Machine-learning estimates (not first-principles results):

* trigonal Na2SeO3 (space group No. 147), interstitial Na (Na_i), in the growth that favours it most: ML-r²SCAN with HSE06 band edges (remark: further charges may be stable) formation energy with Fermi level in mid gap 1.4 eV
* orthorhombic NdGaO3 (space group No. 62), Nd on the Ga site (Nd_Ga), in the growth that favours it most: ML-r²SCAN with HSE06 band edges (remark: further charges may be stable) formation energy with Fermi level in mid gap 3.1 eV
* wurtzite-stannite Cu2ZnSiSe4, interstitial H atom (H_i): an ML model of the study of a defect (r²SCAN, against HSE06's band edges) (remark: further charges may be stable) defect's formation energy in mid-gap, under the growth that favours it 1.8 eV
* PtSn7W8O32 (space group C2), Cl on O's site, in the growth that favours it most: ML-r²SCAN with HSE06 band edges (remark: further charges may be stable) formation energy with Fermi level in mid gap 1.6 eV
* monoclinic Mg4Ga2O7 (space group No. 14), interstitial Ga (Ga_i), in the growth that favours it most: ML-r²SCAN with HSE06 band edges (remark: further charges may be stable) formation energy with Fermi level in mid gap 2.7 eV
* CuZn2AlTe4 (space group I-42m), V on Al's site: an ML model of the study of a defect (r²SCAN, against HSE06's band edges) (remark: further charges may be stable) defect's formation energy in mid-gap, under the growth that favours it 0.8 eV
* monoclinic Mn2SiO5 (space group No. 14), substitutional Zr on the Mn site (Zr_Mn), in the growth that favours it most: ML-r²SCAN with HSE06 band edges (remark: further charges may be stable) formation energy with Fermi level in mid gap 0.9 eV
* hexagonal MoTe2 (space group No. 194), Te on the Mo site (Te_Mo), in the growth that favours it most: ML-r²SCAN+rVV10 with HSE06 band edges (remark: further charges may be stable) formation energy with Fermi level in mid gap 3.2 eV
* tetragonal Al2CS (space group No. 122), substitutional Mg on the Al site (Mg_Al): an ML model of the study of a defect (r²SCAN, against HSE06's band edges, with one trapped carrier's self-interaction removed) (remark: further charges may be stable) defect's formation energy in mid-gap, under the growth that favours it 2.6 eV
* Hg3SeS2 (space group Cc), interstitial Be: an ML model of the study of a defect (r²SCAN+rVV10, against HSE06's band edges) (remark: further charges may be stable) defect's formation energy in mid-gap, under the growth that favours it 0.3 eV
* trigonal Na3ScBr6 (space group No. 163), interstitial H atom (H_i): an ML model of the study of a defect (r²SCAN+rVV10, against HSE06's band edges) (remark: further charges may be stable) defect's formation energy in mid-gap, under the growth that favours it 2.1 eV
* triclinic TlHf9TaO21 (space group No. 2), substitutional N on the O site (N_O): an ML model of the study of a defect (r²SCAN, against HSE06's band edges, with one trapped carrier's self-interaction removed) (remark: further charges may be stable) defect's formation energy in mid-gap, under the growth that favours it 1.7 eV
* orthorhombic MgSc2O4 (space group No. 63), vacant O site (Vac_O), in the growth that favours it most: ML-r²SCAN with HSE06 band edges (remark: further charges may be stable) formation energy with Fermi level in mid gap -1.9 eV
* orthorhombic BaNiO2 (space group No. 63), substitutional N on the O site (N_O), in the growth that favours it most: ML-r²SCAN with HSE06 band edges (remark: further charges may be stable) formation energy with Fermi level in mid gap 1.8 eV
* rhombohedral SmOF (space group No. 166), substitutional Zr on the Sm site (Zr_Sm), in the growth that favours it most: ML-r²SCAN with HSE06 band edges (remark: further charges may be stable) formation energy with Fermi level in mid gap -0.8 eV
* monoclinic Bi2Te3 (space group No. 12), interstitial S atom (S_i): an ML model of the study of a defect (r²SCAN+rVV10, against HSE06's band edges) (remark: further charges may be stable) defect's formation energy in mid-gap, under the growth that favours it 1.2 eV
* orthorhombic Ra4Ta2O9 (space group No. 39), substitutional W on the Ta site (W_Ta), in the growth that favours it most: ML-r²SCAN with HSE06 band edges (remark: further charges may be stable) formation energy with Fermi level in mid gap -0.4 eV
* monoclinic PdS2 (space group No. 15), vacant Pd site (Vac_Pd), in the growth that favours it most: ML-r²SCAN with HSE06 band edges (remark: further charges may be stable) formation energy with Fermi level in mid gap 1.7 eV
* monoclinic Ba3As14 (space group No. 14), vacant As site (Vac_As), in the growth that favours it most: ML-r²SCAN+rVV10 with HSE06 band edges (remark: further charges may be stable) formation energy with Fermi level in mid gap 1.2 eV
* Ba2YTaS6 (space group Fm-3m), Ta on S's site, in the growth that favours it most: ML-r²SCAN+rVV10 with HSE06 band edges (remark: further charges may be stable) formation energy with Fermi level in mid gap 1.1 eV
* orthorhombic SrNb2N4 (space group No. 57), substitutional F on the N site (F_N), in the growth that favours it most: ML-r²SCAN with HSE06 band edges (remark: further charges may be stable) formation energy with Fermi level in mid gap 0.1 eV
* rhombohedral BS (space group No. 166), interstitial H atom (H_i): an ML model of the study of a defect (r²SCAN+rVV10, against HSE06's band edges) (remark: further charges may be stable) defect's formation energy in mid-gap, under the growth that favours it 2.9 eV
* monoclinic BaPbZr2S6 (space group No. 11), interstitial H atom (H_i): an ML model of the study of a defect (r²SCAN+rVV10, against HSE06's band edges) (remark: further charges may be stable) defect's formation energy in mid-gap, under the growth that favours it 0.7 eV
* AcCl3 (space group P63/m), S on Cl's site, in the growth that favours it most: ML-r²SCAN+rVV10 with HSE06 band edges (remark: further charges may be stable) formation energy with Fermi level in mid gap 0.8 eV
* orthorhombic ScYO3 (space group No. 62), substitutional In on the Sc site (In_Sc), in the growth that favours it most: ML-r²SCAN with HSE06 band edges (remark: further charges may be stable) formation energy with Fermi level in mid gap 0.3 eV
* Li11TiSb5 (space group Cm), Li vacancy, in the growth that favours it most: ML-r²SCAN with HSE06 band edges (remark: further charges may be stable) formation energy with Fermi level in mid gap 0.0 eV
* triclinic Nb2TeSe3I4 (space group No. 2), interstitial H atom (H_i): an ML model of the study of a defect (r²SCAN+rVV10, against HSE06's band edges) (remark: further charges may be stable) defect's formation energy in mid-gap, under the growth that favours it 1.6 eV
* rhombohedral CsK2Au3Sb2 (space group No. 166), interstitial H atom (H_i): an ML model of the study of a defect (r²SCAN+rVV10, against HSE06's band edges) (remark: further charges may be stable) defect's formation energy in mid-gap, under the growth that favours it 1.5 eV
* orthorhombic Ac2AmHfBO8 (space group No. 62), substitutional Sb on the O site (Sb_O): an ML model of the study of a defect (r²SCAN, against HSE06's band edges) (remark: further charges may be stable) defect's formation energy in mid-gap, under the growth that favours it 4.6 eV
* orthorhombic Li8AlGa7S16 (space group No. 26), vacant S site (Vac_S): an ML model of the study of a defect (r²SCAN, against HSE06's band edges) (remark: further charges may be stable) defect's formation energy in mid-gap, under the growth that favours it 1.5 eV
* trigonal NaLi2LaBi2 (space group No. 164), interstitial H atom (H_i): an ML model of the study of a defect (r²SCAN+rVV10, against HSE06's band edges) (remark: further charges may be stable) defect's formation energy in mid-gap, under the growth that favours it 1.0 eV
* trigonal SnSe2 (space group No. 164), interstitial H atom (H_i): an ML model of the study of a defect (r²SCAN+rVV10, against HSE06's band edges) (remark: further charges may be stable) defect's formation energy in mid-gap, under the growth that favours it 0.8 eV